CsCu2AsIrO8 (C2/c) was studied in ML-r2SCAN+U, where its bulk modulus equals 70 GPa.